Estimates, from a fitted model

For each compound: ML-estimated energy gap [eV]; ML-estimated hardness [GPa]; ML-estimated atomic volume Ω [Å³]; ML-estimated Debye temperature Θ_D [K]; ML-estimated thermal conductivity λ [W m⁻¹ K⁻¹]
GaP2H5O9: 6.55 3.02 10.01 430 1.71
Na2Si4O9 (Pca21): 7.08 8.0 11.65 630 3.02
Cs₂Na₀.₃₁Li₀.₆₉YI₆ (P2₁/c): 3.96 0.82 43.0 120 0.391
MgSi₀.₉₅Ge₀.₀₅O₃: 8.02 13.1 9.96 820 7.2
Cu₂ZnSn₀.₉₆Ge₀.₀₄S₄: 1.53 3.19 20.0 310 4.11
Ge₄Mn₃N₁₂Na₂Sn₃: 1.90 8.4 13.18 460 7.5
Cs4Zn2Sn7Te17: 1.10 1.23 38.7 130 0.468
K2Na4Se3: 2.55 0.63 27.7 250 2.39
AsFeSe₃: 0.78 1.62 22.7 200 3.13
lutetium thulium vanadium oxide Lu₀.₄Tm₀.₆VO₄: 3.64 7.1 12.94 410 6.3
In2B(NbO4)3: 3.87 9.0 11.51 470 2.60
Hg₃AsSe₄F₀.₁₅I₀.₈₅: 2.10 0.88 28.0 130 0.319
GeSe₃Tl₄: 0.76 1.01 28.4 130 0.428
barium scandium rhodium sulfide Ba₃ScRhS₆: 1.54 3.34 24.3 270 0.96
GaNa₇O₂₀W₄Y₂: 4.07 5.2 13.50 370 1.72
barium aluminum cadmium selenide Ba₀.₉Al₄Cd₀.₁Se₇: 3.32 3.10 25.7 240 0.73
LiYTe2O6: 3.86 4.05 14.81 300 1.47
SrB5.7Au0.3: 1.13 25.6 10.51 730 14.1
manganese iron fluoride Mn₀.₁Fe₀.₉F₂: 5.44 2.84 12.26 420 3.33
AgAlB₁₀O₁₈Rb₂: 4.35 7.8 11.80 460 2.43
Mg₆Se₅Te: 3.56 1.49 26.6 260 3.72
tin manganese oxide Sn₀.₈₅Mn₀.₁₅O₂: 3.28 11.3 11.50 550 19.6
CuPr2ZnO5 (I4/mcm): 2.03 7.7 12.65 390 2.59
DyAgTe2O8: 2.78 5.3 13.44 340 2.15